Properties predicted by machine learning for possibly hypothetical materials

1. InxGa1−xP (x = 0.8125)/AlAs1−xSbx (x = 0.625) heterojunction, coherently strained to (001)-oriented InAs: ML-HSE06 with spin–orbit coupling (remark: this method failed a lab check) Ev(In0.8125Ga0.1875P) - Ev(AlAs0.375Sb0.625) -0.25 eV